Machine-learning estimates, not calculations

* HfO2 (hafnium oxide) in #29, Mg_Hf–P_Hf center: surrogate hybrid DFT (HSE06) (remark: shallow levels aren't counted) (3-/5-) CTL above the VBM 5.39 eV